Surrogate-model predictions

compound  symmetry  case  functional  migration barrier [eV]
GaP  F-43m  Y migration by the interstitial mechanism, zinc-blende, charge +3  estimated r²SCAN  1.79
4H-silicon carbide  P6₃mc, No. 186  diffusion of carbon-site arsenic via carbon vacancies, 2- charge state  ML-predicted r²SCAN  3.29
ZrO2  P21/c  I migration by the interstitial mechanism, monoclinic, charge +3  ML-predicted r²SCAN  2.3
ZnO  P63mc  Co migration by the interstitial mechanism, wurtzite, charge +1  estimated r²SCAN  0.77
rock-salt magnesium oxide  Fm-3m, No. 225  interstitial arsenic (Asᵢ) diffusion, 1+ charge state  ML-predicted r²SCAN  1.08
diamond-cubic silicon  Fd-3m, No. 227  diffusion of silicon-site chromium via silicon vacancies, neutral charge state  ML-predicted r²SCAN  1.53
rutile titanium dioxide  P4₂/mnm, No. 136  diffusion of titanium-site beryllium via titanium vacancies, 6- charge state  ML-predicted HSE06  1.31